A fitted model's guesses for possibly hypothetical materials

formula & space group & system & functional & remark & result \\
\hline
CsHgBrF2 & P21/m & - & ML-r2SCAN+rVV10 & - & effective hole mass for density of states calculations 5.8 m0 \\
Sr2Ag2Sn3 & C2/m & - & ML-r2SCAN & - & root-mean-square Fermi velocity 6.16 ×10⁵ m/s \\
F$\bar{4}$3m GaN (100) deposited on Pnma LaInO$_3$ (110) & - & - & ML-r2SCAN+rVV10 & - & d$_{min}$ (film–substrate) 1.80 Å \\
monoclinic C$_{24}$H$_{12}$Br$_4$O$_8$S$_8$ & #12 & - & ML-r2SCAN + SOC & - & SOC-induced valence-band spin splitting 0.00 meV \\
tetragonal Al4 Au5 Cr2 Re1 & #139 & - & ML-r2SCAN & - & density of states at the Fermi level 0.315 per eV per atom \\
monoclinic Li3 O4 V1 & #14 & - & ML-HSEsol & - & magnetic moment per atom 0.000 μ_B/atom \\
orthorhombic Cu5 Ga6 Rh1 & #65 & - & ML-r2SCAN & - & C13 121 GPa \\
amorphous Si$_{0.49}$Zr$_{0.35}$Ge$_{0.16}$O$_2$ & - & - & ML-r2SCAN+rVV10 & a learned potential made the glass & mean bond length 1.846 Å \\
hexagonal Ge2 Mg3 Ni1 P3 & #189 & - & ML-r2SCAN & - & σ$_{abs}$/V for a small spherical nanoparticle in water at λ = 400–700 nm 11.1 μm²/μm³ \\
BaCuCaTe2Ge & Cmcm & at 300 K & ML-r2SCAN+rVV10 & - & constant-volume heat capacity 1.42 MJ/(m³ K) \\
tetragonal Ge1 In4 Y3 & #140 & - & ML-r2SCAN & - & crystal density 6.62 g/cm³ \\
SrMgSeS & Cm & - & ML-HSE06+D3 & - & magnetic moment per atom 0.000 μ_B/atom \\
tetragonal Au1 Ca2 & #140 & - & ML-r2SCAN & - & Debye temperature 183 K \\
Cs2CaZrTe4 & P2/m & - & ML-r2SCAN & - & highest LO phonon frequency at Γ 213 cm^-1 \\
Al2In2SiSb2S & Pmm2 & - & ML-r2SCAN+rVV10 and r2SCAN & - & strongest infrared line wavenumber 370 cm^-1 \\
orthorhombic Rb3 Si4 Sn1 & #59 & - & ML-r2SCAN & - & estimated minimum direct band gap with spin-orbit coupling 0.80 eV \\
hexagonal Ag3 As1 Ca3 Fe3 P2 & #189 & - & ML-r2SCAN & - & σ$_{abs}$/V for a small spherical nanoparticle in water at λ = 400–700 nm 16.7 μm²/μm³ \\
orthorhombic Al1 C1 Gd1 Se1 & #58 & - & ML-r2SCAN & - & band-gap shift per unit pressure -10 meV/GPa \\
tetragonal Hg3 Na3 P3 Pt1 S12 Se2 & #82 & - & ML-r2SCAN & - & highest LO phonon frequency at Γ 576 cm^-1 \\
orthorhombic Cu1 Er1 S2 & #62 & magnesium-on-erbium substitution ($\mathrm{Mg_{Er}}$), growth conditions most conducive to defect formation & ML-r2SCAN with HSE06 band edges & further charges may be stable & charge-state 0 formation energy (E$_F$ at the VB maximum) 1.20 eV \\
monoclinic Ir1 Ru1 V2 & #11 & - & ML-r2SCAN & - & energy of the lowest-lying plasmon 11.9 eV \\
hexagonal Lu1 Mn3 O13 V3 Y1 & #194 & - & ML-r2SCAN shifted to the HSE06 gap & - & RI at 589 nm (polarization ⊥ c) 2.52 \\
cubic In1 S8 Zn5 & #216 & - & ML-r2SCAN & - & CIELAB lightness 39.8 \\
Cu (111)/Al-terminated AlB$_2$ (0001) interface & - & - & ML-r2SCAN+rVV10 & this method failed a lab check & W$_{ad}$ (capped at 2γ_metal) 3.07 J/m2 \\